Output of a DFT surrogate for real and hypothetical materials

ML-r²SCAN+U predicts that Ra2Co(SeO3)2Br2 [Pnnm] has a formation energy from the elements of -1.88 eV atom⁻¹. ML-r²SCAN gives Dy6Sn4Pd3Rh6 [No. 4] a formation energy from the elements of -0.94 eV atom⁻¹. ML-r²SCAN+rVV10 gives C12H8RuN10 [No. 12] a formation energy from the elements of 0.14 eV atom⁻¹. ML-r²SCAN gives La2FeO4 [No. 74] a formation energy from the elements of -2.96 eV atom⁻¹. ML-r²SCAN+rVV10 gives C2HAg2ClN2S2 [No. 14] a formation energy from the elements of -0.01 eV atom⁻¹. ML-r²SCAN gives LiBa2InTe3 [No. 156] a formation energy from the elements of -1.46 eV atom⁻¹. ML-r²SCAN+U predicts that LiVO3 [No. 29] has a formation energy from the elements of -2.38 eV atom⁻¹. ML-r²SCAN gives MgPm3La [No. 15] a formation energy from the elements of 0.01 eV atom⁻¹.